Machine-learning estimates, not calculations

Fm-3m Th(100)/R-3m TlBiS2(01-12) interface by surrogate r2SCAN+rVV10 (remark: this method failed a lab check: work of separation) → ideal work of separation 2.42 J/m2
P-3m1 CaMg2As2(0001) on R-3m Cs2O(0001) by surrogate r2SCAN+rVV10 → ideal work of separation 0.21 J/m2